trigonal GaLiS2 (P3m1); ML-r²SCAN+rVV10; Debye temperature: 341 K
orthorhombic In2Y3 (Immm); ML-r2SCAN; Debye temperature: 257 K
orthorhombic Ni3Mg2Si5 (Cmc21); ML-r2SCAN; Debye temperature: 536 K
tetragonal LiAgAs (P4/nmm); ML-r2SCAN; Debye temperature: 234 K
tetragonal ZnAg2SiTe4 (I-42m); ML-r²SCAN+rVV10; Debye temperature: 181 K
Y3Rh8Mg (R3m); ML-r2SCAN; Debye temperature: 332 K
hexagonal Bi5AgCu9Co6 (P-62m); ML-r2SCAN; Debye temperature: 214 K
TaReSi4 (P4/mmm); ML-r2SCAN; Debye temperature: 594 K